Estimates, from a fitted model

Columns: ML-estimated refractive index; ML-estimated Debye temperature [K]
Cu4Y2Mn3O10 = 2.5 411
TiBr4O12 = 2.0 273
ZrKPS5 = 2.3 243
triclinic NiMgAs2O7 [P-1, no. 2] = 1.8 494
MnVK3CO7 = 1.7 332
EuSb2O6 = 2.0 405
Cu5Ca3Ge9O26 = 1.9 528
CrAlCa2S5 = 2.5 365
rhombohedral LiNd0.95Dy0.05O2 [R-3m, no. 166] = 2.0 414
Ca0.35Sr0.33Ba0.304Na0.016F2 = 1.5 356
TlHCl2 = 1.9 125
GeO4Sr2 = 1.8 401
Fe5Lu3O12 = 2.2 487
Cu3Fe2Si6O18 = 1.8 508
NiLiF3 = 1.5 522
Zn2NCl0.36Br0.64 = 2.1 298